All results below come from a machine-learned surrogate that estimates what the named method would give; none is a calculation or measurement. Some random noise has been added.

The entry for interstitial Ni immediately neighbouring an extra F atom between lattice sites in zinc-blende GaP records the ML-estimated HSE06 binding energy (energy released when two neutral defects form a neutral pair) as 0.8 eV.
If you need the segregation energy (minimum dopant energy over interface sites minus its energy within the semiconductor) for a single Sc interstitial where Rh meets Ge(001) (remark: an idealized interface), ML-estimated r2SCAN gives about -3.5 eV.
The short answer is that the ML-estimated HSE06 association energy (energy released on pairing, with all species neutral) for In substituting for Ge and the Sn_Ge substitutional defect on neighbouring sites in SiGe is 0.4 eV.
Within ML-estimated HSE06, the binding energy (separated minus paired, all defects neutral) for cuprite Cu2O containing the Li-on-Cu substitution and F at a site normally held by O as nearest neighbours comes to 1.4 eV.
For reference, the ML-estimated HSE06 interstitial-to-cluster binding energy for a cluster of three Sb substituted next to a vacancy in germanium with one F atom in an interstitial position attached (remark: all defects neutral) is 1.8 eV.
